# Predictions of a model fitted to DFT for possibly hypothetical materials

Within ML-r2SCAN with hybrid band edges, amorphous Sc0.9Zn0.1O1.45 on Si (remark: a learned potential made the glass; this method failed a lab check) is found to have a barrier height for electrons going from Si to Sc0.9Zn0.1O1.45 of 1.52 eV. LaRhMg5 [#123] was studied in ML-PBEsol + SOC, where its room-temperature resistivity equals 23.6 micro-ohm cm. La0.72Si0.17Ti0.11O1.64 glass was studied in ML-DFT (r2SCAN) (remark: a learned potential made the glass), where its form. energy equals -3.47 eV atom⁻¹. Within ML-r2SCAN+rVV10, cubic SmRh(111) deposited on cubic PbS(100), fit 2 (remark: this method failed a lab check) is found to have an ideal work of separation of 2.00 J m⁻². Within ML-DFT (r2SCAN), Zr7Sc18ZnAgS32 [#123] (remark: without LO-TO splitting) is found to have a highest phonon wavenumber at q = 0 (without LO–TO splitting) of 372 1/cm. A neutral vacant oxygen site in Ca2PtO4 [#189] (O-rich limit) was studied in ML-DFT (r2SCAN), where its defect formation enthalpy ΔH_f equals 2.63 eV. Within ML-r2SCAN with hybrid band edges, amorphous Be0.7Y0.3O1.15 on monolayer WS2 (remark: a learned potential made the glass; this method failed a lab check) is found to have a barrier height for electrons going from WS2 to Be0.7Y0.3O1.15 of 3.30 eV. Within ML-r2SCAN+U, Pb3Y4F18 [#114] (remark: without LO-TO splitting) is found to have a highest phonon wavenumber at q = 0 (without LO–TO splitting) of 478 1/cm.